Output of a DFT surrogate for materials that may not exist (not simulated directly):

Task: estimate the ML-HSE06+SOC result for an AlSb/In0.5625Al0.0625Ga0.375As0.5Sb0.5 heterostructure on a (110) GaSb substrate (remark: this method failed a lab check).
Answer: CBO (second layer − the first layer) -0.96 eV

Q: What does ML-HSE06+SOC give for a Ga0.375In0.625Sb/Al0.75Ga0.25As0.375Sb0.625 heterostructure on a (001) In0.75Ga0.25As0.0625P0.9375 substrate (remark: this method failed a lab check)?
A: The CBO (second layer − the first layer) is 0.40 eV.

Task: estimate the ML-HSE06+SOC result for a Zn0.75Cd0.25S0.8125Te0.1875/Al0.875In0.125P heterostructure on a (001) GaP substrate (remark: this method failed a lab check).
Answer: CBO (second layer − the first layer) -0.13 eV

Q: What does ML-HSE06+SOC give for an In0.5Ga0.5As0.5625Sb0.4375/AlAs heterostructure on a (001) GaAs substrate (remark: this method failed a lab check)?
A: The CBO (second layer − the first layer) is 0.25 eV.